Machine-learning estimates, not calculations

When selenium in place of one oxygen atom paired with an extra, interstitial copper atom in monoclinic HfO2 in P21/c is calculated with estimated HSE06 (remark: shallow levels aren't counted), the transition level above valence band (+4/+2) is 1.34 eV.
When the Ga vacancy beside W at an In site in CuAu-type InGaAs2 (an ordered alloy) is calculated with estimated HSE06, the binding energy evaluated at mid-gap is 1.52 eV.
We ran surrogate HSE06 on a complex of sulfur at an oxygen site and a Te_O substitution in bixbyite In2O3 and found that its binding energy of the complex formed via S_O(+4) + Te_O(+2) → S_O–Te_O(+6) is -0.65 eV.
When interstitial P with charge +3 in SiGe, ordered as zinc blende (the real alloy is random) is calculated with ML-estimated r2SCAN, the energy barrier for diffusion (excluding formation) is 1.26 eV.
When a complex of C on the O sublattice and substitutional Si on the O site at nearest-neighbour separation in hexagonal La2O3 is calculated with ML-HSE06 (remark: shallow levels aren't counted), the transition level above valence band (+6/+4) is 2.27 eV.
When P on the Al site paired with Sc on the Al site in 2H-AlN is calculated with ML-estimated HSE06, the stabilization energy of the pair in P_Al(+2) + Sc_Al(0) → P_Al–Sc_Al(+2) is 0.13 eV.
When Hf substituting for Ga next to Y replacing a Ga atom in β-Ga2O3 is calculated with ML-predicted HSE06, the binding energy (positive if they attract) (Fermi level at mid-gap) is 0.07 eV.
When the +2 state of the Pt interstitial in SnO (tetragonal) is calculated with ML-predicted r2SCAN, the migration energy is 1.04 eV.
We ran ML-estimated HSE06 on a nearest-neighbor pair of F on the As site and a Cu atom occupying a Ga site in ZB GaAs and found that its binding energy (positive if they attract) (between neutral defects) is 2.78 eV.
We ran estimated HSE06 on Li substituting for Zn next to Mo substituting for Zn in wurtzite ZnO (remark: shallow levels aren't counted) and found that its E_C − ε(+1/0) is 0.19 eV.
When F on Te's site next to Zr on Zn's site in zinc-blende ZnTe is calculated with ML-predicted HSE06, the binding energy (positive if they attract) (F_Te(+1) + Zr_Zn(0) → F_Te–Zr_Zn(+1)) is 0.98 eV.
When oxygen on the nitrogen site next to an extra, interstitial chlorine atom in wurtzite GaN is calculated with surrogate HSE06, the binding energy for O_N(+1) + Cl_i(0) → O_N–Cl_i(+1) is 0.41 eV.
We ran ML-r2SCAN on P_i in charge state +3 in θ-Al2O3 and found that its activation energy for migration is 1.84 eV.
We ran surrogate HSE06 on a Ga atom occupying a Si site next to substitutional Zn on the C sublattice in 4H-SiC and found that its binding energy (positive if they attract) (Ga_Si(-1) + Zn_C(0) → Ga_Si–Zn_C(-1)) is 0.45 eV.
When the +5 state of Sb_i in rhombohedral LiTaO3 is calculated with estimated r2SCAN, the activation energy for migration is 3.49 eV.
We ran surrogate HSE06 on the 1NN complex of interstitial Co with substitutional Zn on the In site in zinc-blende InP (remark: shallow levels aren't counted) and found that its transition level above valence band (+1/0) is 0.65 eV.
When substitutional Sn on the Si sublattice paired with a Li_i interstitial in β-Si3N4 is calculated with ML-predicted HSE06, the Fermi-level-dependent binding energy at the conduction band's bottom is 0.22 eV.
When Hf replacing a Zn atom paired with the Zn vacancy in crystalline InGaZnO4, with Ga and Zn ordered in rows is calculated with surrogate HSE06, the binding energy for E_F pinned at the conduction band's bottom is 1.8 eV.
When a complex of beryllium on the silicon site and potassium at a silicon site in diamond cubic Si is calculated with estimated HSE06 (remark: shallow levels aren't counted), the thermodynamic +2/+1 level above the valence band is 0.02 eV.
When a complex of a copper atom occupying a hafnium site and interstitial oxygen in HfSiO4 in I41/amd is calculated with estimated HSE06 (remark: shallow levels aren't counted), the depth of the -3/-5 level below the CBM is 2.99 eV.
When Si on O's site next to Si on Zr's site in monoclinic ZrO2 in P21/c is calculated with estimated HSE06, the binding energy associated with Si_O(-2) + Si_Zr(0) → Si_O–Si_Zr(-2) is 1.82 eV.
When the nearest-neighbour configuration of Mo on the Ge sublattice and F at an interstitial site in diamond-cubic Ge in Fd-3m is calculated with ML-HSE06, the binding energy (Fermi level at mid-gap) is 0.82 eV.
We ran estimated r2SCAN on substitutional Ga on the Ge sublattice diffusing with a Ge vacancy in charge state -5 in GeO2 in P42/mnm (rutile) and found that its diffusion barrier is 2.51 eV.
When Ta on W's site next to interstitial F in 2H-WSe2 in P63/mmc is calculated with surrogate HSE06, the defect-pair binding energy for Ta_W(-1) + F_i(-1) + h⁺ → Ta_W–F_i(-1) is 0.05 eV.
We ran ML-predicted r2SCAN on C-site H with an adjacent C vacancy in rock-salt TiC and found that its kinetic barrier to long-range diffusion is 2.62 eV.
When vacancy-mediated Te diffusion in ZnSe in F-43m (zinc-blende, on Se's site, paired with a vacancy of Se, charge 0) is calculated with estimated r2SCAN, the migration barrier is 2.44 eV.
We ran ML-predicted r2SCAN on mobile interstitial Pd [0] in ZnS in F-43m (zinc-blende) and found that its migration energy is 0.63 eV.
We ran ML-r2SCAN on Se migration by the vacancy mechanism in W in Im-3m (bcc, on W's site, paired with a vacancy of W) and found that its migration enthalpy is 2.16 eV.
We ran ML-predicted HSE06 on a nearest-neighbor pair of a Na interstitial and a Ga atom occupying a Hf site in HfZrO4 in Pc (an ordered alloy) and found that its binding energy (positive if they attract) (between neutral defects) is 5.21 eV.
When N occupying one C site in the first coordination shell of one O atom in place of a host C atom in C in Fd-3m is calculated with ML-HSE06, the binding energy for E_F pinned at the conduction band's bottom is 3.59 eV.
When the nearest-neighbour pair of a single F atom replacing S and substitutional Re on the Mo site in bulk 2H-MoS2 is calculated with surrogate HSE06, the binding energy of the neutral pair is 0.39 eV.
We ran ML-r2SCAN on Ru-site Sb with an adjacent Ru vacancy in hcp Ru and found that its migration barrier is 2.43 eV.